Machine-learning estimates, not calculations

According to surrogate r2SCAN+rVV10, hexagonal Be(10-10) on top of cubic TiC(100) has a W_sep of 2.6 J m-2.